Surrogate-model predictions

InGaP2 (100) [zincblende (110)] deposited on GaAs (110); ML-r²SCAN+rVV10; interfacial work of separation: 1.8 J m-2
PdCu3 (111) deposited on Sb (0001); ML-r²SCAN+rVV10; interfacial work of separation: 1.5 J m-2
GaP (100) deposited on BaSnF6 (10-10); ML-r²SCAN+rVV10; interfacial work of separation: 0.4 J m-2
MnPd (001) deposited on Sr3P4 (100); ML-r²SCAN+rVV10 (remark: this method failed a lab check: work of separation); interfacial work of separation: 2.3 J m-2
Fd-3m LaNi2(100) on Pnma SrCO3(101); ML-r²SCAN+rVV10 (remark: this method failed a lab check: work of separation); interfacial work of separation: 1.2 J m-2
Ni (110) deposited on Co2FeAl (111); ML-r²SCAN+rVV10; interfacial work of separation: 5 J m-2
CuAu (101) deposited on ScSi (010); ML-r²SCAN+rVV10; interfacial work of separation: 2.4 J m-2
Pm-3m TiIr3(100) on Cmcm CaAg(001); ML-r²SCAN+rVV10; interfacial work of separation: 3.2 J m-2
Co2B (110) deposited on Ni2In3 (10-10); ML-r²SCAN+rVV10; interfacial work of separation: 3.3 J m-2
Pt2Ge (10-10) deposited on SrPd2 (100); ML-r²SCAN+rVV10; interfacial work of separation: 2.8 J m-2
LaZn5 (10-10) deposited on Cr2AlC (10-10); ML-r²SCAN+rVV10; interfacial work of separation: 2.1 J m-2
InSe (0001) [P63/mmc] deposited on MgI2 (0001); ML-r²SCAN+rVV10; interfacial work of separation: 0.2 J m-2
LiTl (110) deposited on Mo3Si (110); ML-r²SCAN+rVV10; interfacial work of separation: 2.6 J m-2
HfB12 (100) deposited on cubic LaAlO3 (100); ML-r²SCAN+rVV10 (remark: this method failed a lab check: work of separation); interfacial work of separation: 2.4 J m-2
CuMnAs (001) deposited on TmIn3 (100); ML-r²SCAN+rVV10; interfacial work of separation: 2.5 J m-2
tetragonal MoO2 (101) deposited on AlPO4 (10-10); ML-r²SCAN+rVV10 (remark: this method failed a lab check: work of separation); interfacial work of separation: 1.4 J m-2
Fm-3m Ba2MgWO6(110) on R-3m LiCoO2(10-14); ML-r²SCAN+rVV10; interfacial work of separation: 1.1 J m-2
Ta2C (0001) deposited on TeO3 (01-12); ML-r²SCAN+rVV10 (remark: this method failed a lab check: work of separation); interfacial work of separation: 8.4 J m-2
Al3Sc (111) on a rock salt-structured CaO (110) substrate; ML-r²SCAN+rVV10 (remark: this method failed a lab check: a work of adhesion's change between two substrates); interfacial work of separation: 1.9 J m-2